# ML estimates for known or invented materials (not simulated directly)

According to ML-r²SCAN, Al–In–Zn–O glass (16.2 at.% Al, 13.6 at.% In, 12.8 at.% Zn and 57.4 at.% O) (remark: a learned potential made the glass) has a static dielectric constant of 12.0.

According to ML-r²SCAN, amorphous Ca67Ge19Al14 oxide (remark: a learned potential made the glass) has a static dielectric constant of 11.8.

At the ML-r²SCAN level, Zr–Nb–La–O–N glass (27.8 at.% Zr, 5.4 at.% Nb, 2.9 at.% La, 44.7 at.% O and 19.2 at.% N) (remark: a learned potential made the glass) shows a static dielectric constant of 27.9.

At the ML-r²SCAN level, In–Zr–Al–O glass (27.6 at.% In, 5.8 at.% Zr, 5.4 at.% Al and 61.2 at.% O) (remark: a learned potential made the glass) shows a static dielectric constant of 16.4.

According to ML-r²SCAN, Zr–Lu–B–O glass (25.5 at.% Zr, 7.3 at.% Lu, 2.1 at.% B and 65.1 at.% O) (remark: a learned potential made the glass) has a static dielectric constant of 20.8.

At the ML-r²SCAN level, CrNH glass (atomic ratio Cr:N:H = 43:21:36, ρ = 2.491 g/cm³) (remark: a learned potential made the glass) shows a static dielectric constant of 13.4.

At the ML-r²SCAN level, amorphous As70W30 oxide (remark: a learned potential made the glass) shows a static dielectric constant of 10.2.

According to ML-r²SCAN, Ta–Si–Te–O glass (17.4 at.% Ta, 7.9 at.% Si, 5.2 at.% Te and 69.6 at.% O) (remark: a learned potential made the glass) has a static dielectric constant of 13.2.

At the ML-r²SCAN level, GeSiTeSe glass (atomic ratio Ge:Si:Te:Se = 22:26:8:44) (remark: a learned potential made the glass) shows a static dielectric constant of 11.4.

According to ML-r²SCAN, Ta–Zn–O glass (26.5 at.% Ta, 3.6 at.% Zn and 69.9 at.% O) (remark: a learned potential made the glass) has a static dielectric constant of 19.0.

According to ML-r²SCAN, Ga–Sn–Zn–O glass (14.5 at.% Ga, 14.1 at.% Sn, 10.6 at.% Zn and 60.7 at.% O) (remark: a learned potential made the glass) has a static dielectric constant of 13.5.

At the ML-r²SCAN level, GeSiTe glass (atomic ratio Ge:Si:Te = 40:15:45) (remark: a learned potential made the glass) shows a static dielectric constant of 21.4.

According to ML-r²SCAN, Zr–Li–Al–O glass (26.6 at.% Zr, 7.1 at.% Li, 3.8 at.% Al and 62.5 at.% O) (remark: a learned potential made the glass) has a static dielectric constant of 20.4.

According to ML-r²SCAN, MoP glass (atomic ratio Mo:P = 31:69, ρ = 2.397 g/cm³) (remark: a learned potential made the glass) has a static dielectric constant of 19.5.

According to ML-r²SCAN, La–Zn–O glass (38.4 at.% La, 2 at.% Zn and 59.6 at.% O) (remark: a learned potential made the glass) has a static dielectric constant of 26.4.

According to ML-r²SCAN, SiTeSeS glass (atomic ratio Si:Te:Se:S = 35:8:15:42) (remark: a learned potential made the glass) has a static dielectric constant of 5.44.